# Estimates from a network trained on simulations for materials that may not exist

| Crystal | Theory | Density [g/cm³] |
|---|---|---|
| TiScOxNy glass (Ti:Sc = 79:21, O:N = 73:27) | an ML model of a learned potential | 4.44 |
| Y0.56Si0.3Ti0.14O1.72 glass | an ML model of a learned potential | 4.27 |
| SiMgYOxNy glass (Si:Mg:Y = 64:20:16, O:N = 78:22) | an ML model of a learned potential | 3.11 |
| LaSiMgOxNy glass (La:Si:Mg = 49:45:6, O:N = 72:28) | an ML model of a learned potential | 4.85 |
| SiYOxNy glass (Si:Y = 89:11, O:N = 62:38) | an ML model of a learned potential | 2.92 |
| As14Ge18S27Se41 glass | an ML model of a learned potential | 3.46 |
| Ga36Ge29Se35 glass | an ML model of a learned potential | 4.72 |
| SiYAlOxNy glass (Si:Y:Al = 80:11:9, O:N = 86:14) | an ML model of a learned potential | 2.70 |
| La0.47Sc0.32Si0.14Ti0.07O1.605 glass | an ML model of a learned potential | 4.96 |
| As12S78Ta10 glass | an ML model of a learned potential | 2.87 |
| As39S20Sb24Si12Te5 glass | an ML model of a learned potential | 4.32 |
| ScSiAlOxNy glass (Sc:Si:Al = 41:36:23, O:N = 79:21) | an ML model of a learned potential | 3.17 |
| Ga16Ge14Te70 glass | an ML model of a learned potential | 5.31 |
| Cu19Ge28Se53 glass | an ML model of a learned potential | 4.49 |
| As34S17Si8Te41 glass | an ML model of a learned potential | 4.49 |
| Si0.39Ta0.38Y0.23O2.075 glass | an ML model of a learned potential | 4.99 |
| SiTaOxNy glass (Si:Ta = 78:22, O:N = 63:37) | an ML model of a learned potential | 3.89 |
| S4Sb53Te43 glass | an ML model of a learned potential | 6.00 |
| As22Ga6Te72 glass | an ML model of a learned potential | 5.52 |
| amorphous Sb75Ta19Al6 oxynitride with 34% N | an ML model of a learned potential | 5.67 |
| AlSiScTiOxNy glass (Al:Si:Sc:Ti = 60:31:7:2, O:N = 70:30) | an ML model of a learned potential | 2.93 |
| AlSiTaOxNy glass (Al:Si:Ta = 56:31:13, O:N = 79:21) | an ML model of a learned potential | 3.66 |
| Ge13S21Te66 glass | an ML model of a learned potential | 4.92 |
| amorphous Al58Sc22Si20 oxide | an ML model of a learned potential | 2.96 |
| SiAlOxNy glass (Si:Al = 85:15, O:N = 62:38) | an ML model of a learned potential | 2.66 |
| Sr0.44Al0.38Si0.18O1.37 glass | an ML model of a learned potential | 3.55 |
| SiMgOxNy glass (Si:Mg = 76:24, O:N = 77:23) | an ML model of a learned potential | 2.59 |
| Si0.42La0.39Y0.19O1.71 glass | an ML model of a learned potential | 4.66 |
| amorphous Sb38S42Te20 | an ML model of a learned potential | 4.77 |
| amorphous Si9As6Se65Te20 | an ML model of a learned potential | 4.27 |
| SiGaOxNy glass (Si:Ga = 73:27, O:N = 62:38) | an ML model of a learned potential | 3.02 |
| Si0.73Sr0.15Mg0.12O1.73 glass | an ML model of a learned potential | 2.66 |